Learned estimates of DFT results for known or invented materials (not calculations)

ML-r2SCAN+rVV10 gives Ag(111) on HfSi(210) (FeB structure) (remark: this method failed a lab check) an ideal work of separation of 2.15 J m⁻².
ML-r2SCAN predicts that Y6NbIn3O16 (C2) has a predicted E_gap of 3.61 eV.